Values estimated by a neural network for known or invented materials:

With ML-DFT (r2SCAN), we obtain for Cu2ZnSeS4 in P-42m a c-axis hole effective mass of 1.11 m₀.

Calculations on Re₃BiPb₂I₃O₁₂ in #147 with ML-r²SCAN+U yield a c-axis hole effective mass of 5.5 m₀.

With ML-r²SCAN+U, we obtain for Li₂MnTiO₄ in #119 a c-axis hole effective mass of 5.9 m₀.

With ML-r²SCAN+rVV10, we obtain for ordered Na₀.₅Li₀.₅AgI₂ in #23 a c-axis hole effective mass of 0.94 m₀.

Calculations on K₄CaF₆ in #167 with ML-DFT (r2SCAN) yield a c-axis hole effective mass of 25.2 m₀.

Calculations on BaSrTaN3 in Cmcm with ML-DFT (r2SCAN) yield a c-axis hole effective mass of 1.26 m₀.

With ML-DFT (r2SCAN), we obtain for TiSn2S4 in P42/mbc a c-axis hole effective mass of 0.44 m₀.

With ML-r²SCAN+rVV10, we obtain for KPt₂S₃ in #166 a c-axis hole effective mass of 2.98 m₀.

With ML-r²SCAN+U, we obtain for Na₇Li₇Pa₇MnTlBr₄₆ in #2 a c-axis hole effective mass of 23.3 m₀.

Calculations on C₈H₉IO₂ in #36 with ML-r²SCAN+rVV10 yield a c-axis hole effective mass of 3.5 m₀.

Calculations on CdIn₆Br₈ in #148 with ML-r²SCAN+rVV10 yield a c-axis hole effective mass of 2.63 m₀.

With ML-DFT (r2SCAN), we obtain for Ba₂ZnTeS₅ in #36 a c-axis hole effective mass of 0.83 m₀.

With ML-r²SCAN+U, we obtain for Ca₄CoNbO₈ in #13 a c-axis hole effective mass of 4.7 m₀.

Calculations on Ca3As2 in P-3m1 with ML-r²SCAN+rVV10 yield a c-axis hole effective mass of 0.122 m₀.

Calculations on MgHgSi2As4 in I-4 with ML-DFT (r2SCAN) yield a c-axis hole effective mass of 0.31 m₀.

With ML-DFT (r2SCAN), we obtain for Ag₅LaF₈ in #82 a c-axis hole effective mass of 14.4 m₀.